Estimates from a network trained on simulations for possibly hypothetical materials.

Calculations on amorphous Al60Zr17Mo13Pb10 oxide with ML-r2SCAN+rVV10 (remark: a learned potential made the glass) yield a formation energy per atom of -3.00 eV per atom.
With ML-r2SCAN, we obtain for a-Se41Ga28B22Si9 (remark: a learned potential made the glass) a formation energy per atom of -0.32 eV per atom.
Calculations on amorphous Zr57Ti23Te20 oxide with ML-r2SCAN+rVV10 (remark: a learned potential made the glass) yield a formation energy per atom of -3.06 eV per atom.
With ML-r2SCAN+rVV10, we obtain for amorphous Te46Se54 (remark: a learned potential made the glass) a formation energy per atom of 0.09 eV per atom.
Calculations on amorphous Fe55B22Ti23 alloy with ML-r2SCAN (remark: a learned potential made the glass) yield a formation energy per atom of -0.10 eV per atom.
With ML-r2SCAN+rVV10, we obtain for amorphous 76.5HfO2–23.5Ga2O3 (mol%) (remark: a learned potential made the glass) a formation energy per atom of -3.14 eV per atom.
With ML-r2SCAN+rVV10, we obtain for amorphous Ti78Si13Bi9 oxide (remark: a learned potential made the glass) a formation energy per atom of -3.10 eV per atom.
Calculations on amorphous Si55Al29Zr9B7 oxynitride with 7% N with ML-r2SCAN+rVV10 (remark: a learned potential made the glass) yield a formation energy per atom of -2.88 eV per atom.